* InV3O9 (C2/c), (111) surface: ML-r2SCAN meta-GGA ΔE_CO* (r2SCAN) -0.5 eV